## Nb5Sb4 on ZnTe(110)
ML-r2SCAN with HSE06 band edges results
remark: this method failed a lab check
Schottky barrier height for electrons: 1.28 eV

## non-crystalline Ge<sub>47</sub>Si<sub>15</sub>Se<sub>38</sub>
ML-r²SCAN results
remark: a learned potential made the glass
zero-frequency dielectric constant: 16.3